| Crystal | Space group | System | Theory | Remark | Result |
|---|---|---|---|---|---|
| a-Fe61Ta24W15 | - | - | ML-DFT-r2SCAN | a learned potential made the glass | per-atom formation energy 0.22 eV/atom |
| Zn2Ga3Ge5 | #51 | (112) facet | ML-DFT-r2SCAN | - | work function Φ 4.54 eV |
| Os(0001) contact to 1L-GaTe | - | - | ML-r2SCAN+rVV10 with HSE06 band edges | this method failed a lab check | n-type Schottky barrier 0.74 eV |
| Na4LaCe3S8 | #166 | In substitutional on Na (InNa), under the most favorable growth conditions for the defect | ML-r2SCAN+rVV10 with HSE06 band edges | further charges may be stable | ΔHf (EF = E_VBM + Eg/2) 0.96 eV |